Predictions of a model fitted to DFT for known or invented materials (not calculations).

We ran an ML model of the study of adsorption in HSE06+D4 (starting from r²SCAN's structures) on the (3 1 1) surface of TiRhCuAl (F-43m) and found that its energy of adsorption of oxygen from D4-corrected HSE06 is -2.36 eV. We ran ML-RPBE on the (113) surface of AlCuAu7In (Cm) and found that its ΔE_N (RPBE) is 1.09 eV. When the (1 0 1) surface of CaPdIn (Pnma) is calculated with an ML model of the study of adsorption in HSE06 (starting from r²SCAN's structures), the hybrid-DFT (HSE06) adsorption energy for *H is -0.31 eV. When the (0 1 1) surface of Ta4WC4 (Pnma) is calculated with an ML model of the study of adsorption in HSE06 (starting from r²SCAN's structures), the hybrid-DFT (HSE06) adsorption energy for *H is -1.00 eV. We ran ML-r2SCAN on the (2 0 -1) surface of Ge4Ru5Rh (C2/m) and found that its H adsorption energy (r2SCAN) is -0.53 eV. When the (1 0 1) surface of YScCu (P4/nmm) is calculated with ML-RPBE, the ΔE_N (RPBE) is -2.75 eV. When the (10-11) surface of Ba2LaAg6 (P6/mmm) is calculated with an ML model of the study of adsorption in HSE06 (starting from r²SCAN's structures), the hybrid-DFT (HSE06) adsorption energy for *H is -0.43 eV. We ran ML-r2SCAN on the (3 1 1) surface of Ca6Mg5SnO2 (Fm-3m) and found that its H adsorption energy (r2SCAN) is -0.97 eV. We ran ML-RPBE on the (1 0 1) surface of Li2PdGa5 (I4/mmm) and found that its ΔE_C (RPBE) is 3.55 eV. We ran ML-RPBE on the (210) surface of MnRhAs (Pnma) and found that its ΔE_O (RPBE) is 0.48 eV. When the (1 1 4) surface of Ba2CoTaO6 (Immm) is calculated with an ML model of the study of adsorption in HSE06 (starting from r²SCAN's structures), the CO adsorption energy (HSE06) is -0.64 eV. We ran ML-RPBE on the (1 1 0) surface of CsAuGeS4 (P42/mnm) and found that its ΔE_C (RPBE) is 4.59 eV. When the (1 0 0) surface of Ba4Ni3Sn2Rh (C2/m) is calculated with ML-RPBE, the RPBE-calculated adsorption energy E_ads for CH3 is 0.60 eV. When the (001) surface of FeAlGe2 (P4/nmm) is calculated with ML-r2SCAN, the H adsorption energy (r2SCAN) is -0.03 eV. When the (10-12) surface of Sc2HfCo3 (P-3m1) is calculated with an ML model of the study of adsorption in HSE06+D4 (starting from r²SCAN's structures), the energy of adsorption of oxygen from D4-corrected HSE06 is -2.80 eV. We ran an ML model of the study of adsorption in HSE06 (starting from r²SCAN's structures) on the (110) surface of SnCu2 (I4/mmm) and found that its hybrid-DFT (HSE06) adsorption energy for *O is 1.17 eV. We ran an ML model of the study of adsorption in HSE06 (starting from r²SCAN's structures) on the (1 1 0) surface of Nb5F4 (I4/m) and found that its hybrid-DFT (HSE06) adsorption energy for *O is -1.19 eV. When the (1 1 0) surface of D03 W3Ta is calculated with ML-r2SCAN, the energy of adsorption of NH3 (r²SCAN meta-GGA) is -1.14 eV. We ran ML-RPBE on the (0 0 1) surface of Mg2CoRh9 (P4/mmm) and found that its ΔE_H (RPBE) is -0.47 eV. When the (1 0 0) surface of La2Zn3Si3Ni2 (I4/mmm) is calculated with ML-r2SCAN, the N adsorption energy (r2SCAN) is -1.40 eV. When the (0001) surface of Y6B2P (R3) is calculated with an ML model of the study of adsorption in HSE06 (starting from r²SCAN's structures), the CO adsorption energy (HSE06) is -2.71 eV. We ran ML-RPBE on the (100) surface of TbFe4Si8 (I4/mmm) and found that its ΔE_N (RPBE) is -0.74 eV. We ran ML-r2SCAN on the (1 1 4) surface of MnPd7 (I4/mmm) and found that its energy of adsorption of OH (r²SCAN meta-GGA) is 0.05 eV. When the (0 1 0) surface of Co4In (Cmcm) is calculated with ML-r2SCAN, the H adsorption energy (r2SCAN) is -0.19 eV. We ran ML-RPBE on the (105) surface of Rh2Ir (I4/mmm) and found that its ΔE_O (RPBE) is 0.51 eV. We ran an ML model of the study of adsorption in HSE06+D4 (starting from r²SCAN's structures) on the (0001) surface of Ti2NbMoC4 (R-3m) and found that its energy of adsorption of nitrogen from D4-corrected HSE06 is -1.41 eV. We ran ML-RPBE on the (1 0 0) surface of Au3Ge2Si3P6 (I-43m) and found that its ΔE_H (RPBE) is -0.34 eV. We ran an ML model of the study of adsorption in HSE06 (starting from r²SCAN's structures) on the (2 1 1) surface of IrSi (Pm-3m) and found that its hybrid-DFT (HSE06) adsorption energy for *N is 0.64 eV. We ran an ML model of the study of adsorption in HSE06 (starting from r²SCAN's structures) on the (01-11) surface of Ta2Ga2Co3B2 (P-3m1) and found that its hybrid-DFT (HSE06) adsorption energy for *H is -0.82 eV. We ran an ML model of the study of adsorption in HSE06+D4 (starting from r²SCAN's structures) on the (10-10) surface of AuIr (P63/mmc) and found that its energy of adsorption of oxygen from D4-corrected HSE06 is 1.86 eV. We ran ML-RPBE on the (0 1 1) surface of RhP (Pnma) and found that its ΔE_H (RPBE) is -0.15 eV. We ran ML-r2SCAN on the (0 0 1) surface of OsCu3Ni3 (Imm2) and found that its energy of adsorption of NH3 (r²SCAN meta-GGA) is -0.96 eV.